Estimates, from a fitted model

Columns: ML-estimated formation enthalpy [eV atom⁻¹]; ML-estimated total thermal conductivity [W/mK]
Ce2Ta2Se7 | -1.45 1.03
Ge3 Rb1 | -0.16 2.67
O5 Ti1 Yb2 (Pnma) | -3.64 3.44
La1 Li3 O3 | -2.70 3.25
H6 Mg1 O7 Te1 | -1.39 2.13
Cl1 Sb1 Te1 | -0.45 1.17
O7 Pt2 Y2 | -2.26 6.7
S8 Sn1 Ti6 | -1.47 1.71
Bi1 Cl1 Mn1 Se2 | -0.75 0.97
Al6 O16 Se1 Sr4 | -3.15 3.01
Gd0.5Tb0.5CoO2.968 | -2.62 3.67
As3 Fe5 | -0.17 3.48
La2 Mo1 N4 | -1.24 4.61
N1 Na1 O1 Si1 | -1.97 7.2
Yb2GaOF7 | -3.74 2.27
Fe1 O8 Rb1 Se2 | -1.22 2.47